Estimates, from a fitted model

Columns: ML-estimated lattice part of the thermal conductivity [W/m·K]; ML-estimated formation enthalpy [eV/atom]; ML-estimated shear modulus [gigapascals]; ML-estimated incompressibility [GPa]; ML-estimated volume per atom [Å³ per atom]
Ba0.828Eu0.092Fe4Sb12.04: 1.78 -0.21 53 88 23
Sr5ZnCd6P8: 2.10 -0.80 34 56 24
CoSi0.93Sn0.07: 7.3 -0.45 110 201 11.5
Lu2TeBr (C2/m, no. 12): 3.17 -1.40 23 48.9 27
LuBeSn: 8.5 -0.49 54 82 19.6
Eu5Al2Sb6: 1.15 -0.99 24 41.1 32
CeOSb2: 2.86 -1.80 31 67 24
CoB0.97Ni0.03: 18.3 -0.32 140 294 7.9
SnMnAs2: 3.37 -0.19 28 51 22
Al3Co: 3.49 -0.40 76 121 14.3
CrSi3: 10.2 -0.21 140 155 12.7
Pd3SnBi7 (P21/m, no. 11): 0.74 -0.22 18 65 26
Ca5Ga2Bi6: 0.89 -0.71 21 40.9 30
LiPt2Pb: 2.53 -0.44 32 129 16.6
Cu0.9InCd0.1Se2: 2.83 -0.52 21 55 24
KAlSe2: 1.44 -1.35 10 21.9 28
ZrCo0.95Ir0.05Sb: 11.8 -0.80 80 138 18.6
Mo0.08W0.92Se2: 22.6 -0.65 37 49.8 20
Cd2GeP4: 4.00 -0.20 29 63 22
Tl3SnTe3 (P21/c, no. 14): 0.322 -0.30 8 17.8 33
CrAs0.8Sb0.2: 6.7 -0.26 64 99 16.4
RbNa3In2Hg2S7: 0.65 -0.90 13 28.7 26
BaZn2CrSb3: 1.42 -0.46 27 47.7 26
Ag1.93Ba0.392Zn0.588Si1.03Se4: 0.334 -0.63 17 48.6 24